Estimated by a model fitted to DFT

Ta4AlC3 (0001)/YB4 (100) interface
functional: ML-r2SCAN+rVV10
work of separation per unit area: 2.9 J m-2

P-3m1 ZrTe2(0001) on P-3m1 SrMg2As2(10-11)
functional: ML-r2SCAN+rVV10
remark: this method failed a lab check: work of separation
work of separation per unit area: 0.4 J m-2

Ti (10-10)/LaRh (001) interface
functional: ML-r2SCAN+rVV10
work of separation per unit area: 3.2 J m-2

Ta3AlC2 (0001)/CuInS2 (101) interface
functional: ML-r2SCAN+rVV10
remark: this method failed a lab check: work of separation
work of separation per unit area: 2.7 J m-2

Co2Si (001)/Nb2C (100) interface
functional: ML-r2SCAN+rVV10
work of separation per unit area: 4.6 J m-2

Fd-3m LiGa(110) on P63mc CdSe(11-20)
functional: ML-r2SCAN+rVV10
remark: this method failed a lab check: work of separation
work of separation per unit area: 1 J m-2

Cmcm ScSi(010) on P21/m TaSe3(10-2)
functional: ML-r2SCAN+rVV10
work of separation per unit area: 1.6 J m-2

YAg (111)/cubic La (100) interface
functional: ML-r2SCAN+rVV10
work of separation per unit area: 1.9 J m-2

CuAl (001)/LaSe (100) interface
functional: ML-r2SCAN+rVV10
work of separation per unit area: 1.6 J m-2

Rb2PtC2 (10-10)/Cu3TaS4 (100) interface
functional: ML-r2SCAN+rVV10
work of separation per unit area: 0.8 J m-2

Fe3Al (100)/NdSe (100) interface
functional: ML-r2SCAN+rVV10
work of separation per unit area: 2.1 J m-2

Zr3Si (100)/TiAl (001) interface
functional: ML-r2SCAN+rVV10
work of separation per unit area: 3.9 J m-2

film of CuZn (110) on HfSi2 (111)
functional: ML-r2SCAN+rVV10
remark: this method has passed no lab check, and failed one on pairs that react
interface separation energy: 2.6 J m-2

MnPt (001)/Cu2ZnSnSe4 (100) interface
functional: ML-r2SCAN+rVV10
remark: this method failed a lab check: work of separation
work of separation per unit area: 2.2 J m-2

Ti8Se3 (001)/PtCoO2 (01-12) interface
functional: ML-r2SCAN+rVV10
work of separation per unit area: 3.5 J m-2

film of Pt (111) on NbO (110)
functional: ML-r2SCAN+rVV10
remark: this method has passed no lab check, and failed one on pairs that react
interface separation energy: 3.9 J m-2

Pm-3m Cu3Au(110) on P42/mnm TiO2(110)
functional: ML-r2SCAN+rVV10
remark: this method failed a lab check: work of separation
work of separation per unit area: 1.1 J m-2

tetragonal ZrO2 (001)/LaOBr (001) interface
functional: ML-r2SCAN+rVV10
work of separation per unit area: 0.3 J m-2

TaS2 (0001)/NiSb (10-10) interface
functional: ML-r2SCAN+rVV10
work of separation per unit area: 0.6 J m-2

R-3m KLaTe2(10-14) on Pnma YScO3(001)
functional: ML-r2SCAN+rVV10
work of separation per unit area: 1 J m-2

TiAl (110)/InP (110) interface
functional: ML-r2SCAN+rVV10
remark: this method failed a lab check: work of separation
work of separation per unit area: 1.9 J m-2

P4/nmm ZrS(001) on Pnma PdGe(011)
functional: ML-r2SCAN+rVV10
work of separation per unit area: 0.9 J m-2

trigonal SiO2 (10-10)/TlCl (110) interface
functional: ML-r2SCAN+rVV10
work of separation per unit area: 1.5 J m-2

KMgF3 (110)/perovskite CaSnO3 (100) interface
functional: ML-r2SCAN+rVV10
work of separation per unit area: 2.1 J m-2

Ge3N4 (10-10)/trigonal GeO2 (01-11) interface
functional: ML-r2SCAN+rVV10
work of separation per unit area: 1.5 J m-2

ThP (100)/AuZn (100) interface
functional: ML-r2SCAN+rVV10
work of separation per unit area: 1.8 J m-2

Pnma NiSi(111) on P-3m1 MgCl2(0001)
functional: ML-r2SCAN+rVV10
remark: this method failed a lab check: work of separation
work of separation per unit area: 0.4 J m-2

tetragonal GeO2 (100)/RuAs2 (101) interface
functional: ML-r2SCAN+rVV10
work of separation per unit area: 1 J m-2

P-3m1 Zr5Te6(10-11) on Fm-3m CsF(100)
functional: ML-r2SCAN+rVV10
remark: this method failed a lab check: work of separation
work of separation per unit area: 0.4 J m-2

Ge (100)/SrS (100) interface
functional: ML-r2SCAN+rVV10
work of separation per unit area: 0.6 J m-2

BaNiF6 (10-10)/monoclinic HfZrO4 (001) [ferroelectric hafnia (100)] interface
functional: ML-r2SCAN+rVV10
work of separation per unit area: 1.2 J m-2

hexagonal C (0001)/NaInSe2 (11-20) interface
functional: ML-r2SCAN+rVV10
remark: this method failed a lab check: work of separation
work of separation per unit area: 0.2 J m-2